We used a machine-learned model to estimate what the named method would give for every value below; these are not calculations or measurements. Some random noise has been added.

System: a substitutional Ga atom located at the Si(111)/PdTe boundary (remark: an idealized interface); functional: estimated DFT (r2SCAN); dopant segregation energy (best interface site relative to the semiconductor interior, negative if the interface is preferred): -1.1 eV.
If you need the bulk-to-interface segregation energy for a substitutional Ge atom at the buried interface of Mo-covered Si(111) (remark: an idealized interface), estimated DFT (r2SCAN) gives -0.1 eV.
The estimated DFT (r2SCAN) segregation energy (negative when the best interface site is more stable than a site inside the semiconductor) for an interface between TiB and Si(001) containing H at an interstitial site (remark: an idealized interface) is -1.4 eV.
What does estimated DFT (r2SCAN) give for the segregation energy per atom (most stable interface position minus a position inside the semiconductor) of an extra C atom between lattice sites at the a-Y$_{0.6}$B$_{0.4}$O$_{1.5}$/Si(001) interface (remark: an idealized interface; a learned potential made the glass)? -0.1 eV.
The estimated DFT (r2SCAN) segregation energy (negative when the best interface site is more stable than a site inside the semiconductor) for a single Al interstitial at the interface between ScNi$_2$Ga and Si(111) (remark: an idealized interface) is about -2.34 eV.
Our estimated DFT (r2SCAN) estimate of the bulk-to-interface segregation energy for one Se atom in place of a host Si atom at the interface between Er$_2$Pt and Si(001) (remark: an idealized interface) is -3.4 eV.
With exchange and correlation described by estimated DFT (r2SCAN), the dopant segregation energy (positive if the dopant prefers the semiconductor interior to every interface site) for the Cu interstitial at the SiGe(001) face beneath a layer of Na (remark: an idealized interface) is -1.1 eV.
The predicted segregation energy (minimum dopant energy over interface sites minus its energy within the semiconductor) for a single Co interstitial at the interface that Si(001) forms with NbAl$_3$ (D022) (remark: an idealized interface), using estimated DFT (r2SCAN), is -1.72 eV.
Modelling the a-Zn$_{0.7}$Zr$_{0.3}$O$_{1.3}$/Si(001) interface with a single N interstitial (remark: an idealized interface; a learned potential made the glass) with estimated DFT (r2SCAN), one finds that the segregation energy (best interface site versus semiconductor bulk, negative values favour pile-up) is about -1.97 eV.
With the estimated DFT (r2SCAN) functional, the segregation energy (best interface site versus semiconductor bulk, negative values favour pile-up) for C occupying one Si site at the TaCr$_2$/Si(111) interface (remark: an idealized interface) works out to 0.05 eV.
As for interstitial C at the boundary between Si(001) and a film of Sb (remark: an idealized interface), the interface segregation energy (referenced to the dopant inside the semiconductor, negative if the best interface site attracts it) with estimated DFT (r2SCAN) comes out at -1.02 eV.
Entry for Bi on the Si sublattice at the interface of Sc$_3$Si$_5$ on Si(001) (remark: an idealized interface): estimated DFT (r2SCAN) interface segregation energy = about -1.7 eV.
Next is a single F interstitial at the interface that SiGe(001) forms with Mo$_2$C (remark: an idealized interface), where estimated DFT (r2SCAN) puts the segregation energy (minimum dopant energy over interface sites minus its energy within the semiconductor) at about -1.57 eV.
Density functional theory with estimated DFT (r2SCAN) puts the best-site segregation energy (interface minus semiconductor interior) for Ge at a site normally held by Si in the interfacial region of a-TiO$_2$/Si(001) (remark: an idealized interface; a learned potential made the glass) at 0.1 eV.
The solute segregation energy (energy with the dopant at its preferred interface site less that with it in the semiconductor) for a single F interstitial at the interface of a-Hf$_{0.7}$Ga$_{0.3}$O$_{1.85}$ on SiGe$_3$(001) (remark: an idealized interface; a learned potential made the glass), according to estimated DFT (r2SCAN), is -1.4 eV.
What does estimated DFT (r2SCAN) give for the solute segregation energy (energy with the dopant at its preferred interface site less that with it in the semiconductor) of one Sb atom in place of a host Si atom at the interface of Si(110) with an overlayer of PdSn$_3$ (remark: an idealized interface)? -0.97 eV.
